Estimates for ideal, clean interfaces

estimated r2SCAN+rVV10 predicts that a Fm3̄m YPo(100)/P6₃/mmc BN(0001) stack (remark: this method failed a lab check: work of separation) has a work of interfacial separation of 0.37 J/m^2. estimated r2SCAN+rVV10 gives Ta₂Si(112) with an Al(111) overlayer (remark: this method has passed no lab check, and failed one on pairs that react) a work of separation (WoS) of 3.01 J/m^2. estimated r2SCAN+rVV10 predicts that an Ibam V₆Si₅(011)/R3̄m RbHoO₂(0001) stack (remark: this method failed a lab check: work of separation) has a work of interfacial separation of 0.39 J/m^2. estimated r2SCAN+rVV10 gives a Pnma Ni₂Ge(001)/Fm3̄m ScB₁₂(110) stack a work of interfacial separation of 4.42 J/m^2. estimated r2SCAN+rVV10 gives a R3̄c Ti₂O₃(011̄2)/P6̄m2 WC(101̄0) stack a work of interfacial separation of 3.04 J/m^2. estimated r2SCAN+rVV10 predicts that P-3m1 SnSe2(0001) on Fm-3m SnTe(100) has a work of interfacial separation of 0.35 J/m^2. estimated r2SCAN+rVV10 predicts that an I4/mmm In(110)/Pmc2₁ AlInN₂(010) [wurtzite (10-10)] stack (remark: this method failed a lab check: work of separation) has a work of interfacial separation of 1.6 J/m^2. estimated r2SCAN+rVV10 gives a P3₁21 Se(101̄0)/Pnnm OsP₂(010) stack a work of interfacial separation of 1.21 J/m^2. estimated r2SCAN+rVV10 predicts that a P6̄2m TaN(112̄0)/Fm3̄m Co(100) stack has a work of interfacial separation of 3.06 J/m^2. estimated r2SCAN+rVV10 predicts that a Pnma ZrPtGe(001)/Pmmn RuB₂(100) stack has a work of interfacial separation of 3.55 J/m^2. estimated r2SCAN+rVV10 gives an I4/mmm TaNi₂(110)/Fm3̄m NdTe(100) stack a work of interfacial separation of 2.1 J/m^2. estimated r2SCAN+rVV10 gives a Cmc2₁ SrBi₂Ta₂O₉(110)/P4₂/mnm NiF₂(110) stack a work of interfacial separation of 0.89 J/m^2. estimated r2SCAN+rVV10 gives a Pnma Ni₂Ge(100)/P6/mmm YGa₂(101̄1) stack a work of interfacial separation of 2.6 J/m^2. estimated r2SCAN+rVV10 predicts that P-62m Pt2Ge(11-21) on Pbam Ca2SnO4(010) (remark: this method failed a lab check: work of separation) has a work of interfacial separation of 1.76 J/m^2. estimated r2SCAN+rVV10 gives a R3̄c Ga₂O₃(0001)/R3̄m CdCl₂(0001) stack a work of interfacial separation of 0.27 J/m^2. estimated r2SCAN+rVV10 gives a Pnma SrTa₂O₆(001)/R3̄m NaHF₂(112̄0) stack a work of interfacial separation of 0.75 J/m^2. estimated r2SCAN+rVV10 predicts that a R3̄ ZnSnF₆(011̄2)/P6₃mc AlN(112̄0) stack has a work of interfacial separation of 2.41 J/m^2. estimated r2SCAN+rVV10 gives P4/mmm NbIr(110) on Fm-3m BaO(100) (remark: this method failed a lab check: work of separation) a work of interfacial separation of 2.45 J/m^2. estimated r2SCAN+rVV10 gives R-3m Bi3Se4(0001) on P63/mmc Al5C3N(0001) (remark: this method failed a lab check: work of separation) a work of interfacial separation of 0.36 J/m^2. estimated r2SCAN+rVV10 gives a P6₃/mmc Os(101̄1)/P6₃/mcm Hf₅Al₃N(101̄0) stack a work of interfacial separation of 5.3 J/m^2. estimated r2SCAN+rVV10 gives a Fm3̄m NdS(100)/Pnma ZrGe(001) stack a work of interfacial separation of 1.36 J/m^2. estimated r2SCAN+rVV10 predicts that a P4₁32 Ta₃Al₂C(100)/P6/mmm TiB₂(101̄2) stack has a work of interfacial separation of 4.34 J/m^2. estimated r2SCAN+rVV10 predicts that TiSi(001) with a NiAl(110) overlayer (remark: this method has passed no lab check, and failed one on pairs that react) has a work of separation (WoS) of 2.83 J/m^2. estimated r2SCAN+rVV10 gives a P6̄m2 WN(0001)/I4/mcm CuAl₂(101) stack a work of interfacial separation of 4.48 J/m^2.